Estimates, from a fitted model

# ML-estimated band gap E_g [electron volts]; ML-estimated enthalpy of formation ΔH_f [eV atom⁻¹]; ML-estimated bulk modulus [GPa]; ML-estimated Debye temperature [kelvin]
Cs2GeI5.7Br0.3 | 1.3 -1.0 11.2 103
Ir0.522Rh0.058Zr0.36Se2 | 0.9 -0.77 46.6 204
Cs2Li3FeSbBr10 | 2.2 -1.4 14.8 140
Ce0.8CsLa0.2O2 | 3.1 -3.0 61 256
EuNd2O4 | 2.2 -3.6 111 350
CsIn(IO3)4 | 4.1 -0.74 24.7 201
CdS0.85Se0.15 | 2.2 -0.77 60 209
CoSe3 | 0.62 -0.34 84 328
InSb2Se4Br0.9I0.1 | 1.4 -0.42 27.8 168
Ca0.94Cd0.06S | 4.3 -2.4 63 414
KOLiSe3 | 2.1 -0.9 18.5 197
Ca2GeSb2 | 0.52 -0.8 46.7 259
NaLaSi0.95Ge0.05Se4 | 2.8 -1.4 31.0 204
Cu3F3BiO3 | 2.1 -1.4 83 314
Mn3HSeN3 | 1.5 -0.34 75 370
HoFe0.42Cr0.58O3 | 2.0 -3.0 188 479